Surrogate-model predictions

With surrogate HSE06, we obtain for the Mg vacancy beside Ca at a Mg site in rock-salt MgO (remark: shallow levels aren't counted) a -1/-2 level relative to the VBM of 1.28 eV.
With ML-predicted HSE06, we obtain for Te on the N sublattice with a single Mg atom replacing Ga as its nearest neighbour in wurtzite GaN (remark: shallow levels aren't counted) a E(+3/+2) − E_VBM of 0.12 eV.